compound & space group & theory & elastic constant C$_{33}$ [GPa] \\
\hline
Hf4FeZn3 & P4/mmm & ML-DFT-r2SCAN & 168 \\
Au3 Ga2 In1 La2 Zn2 & No. 115 & ML-DFT-r2SCAN & 120 \\
In1 La1 Tl2 & No. 63 & ML-DFT-r2SCAN & 78 \\
Al1 C1 Sn1 Y2 & No. 123 & ML-DFT-r2SCAN & 208 \\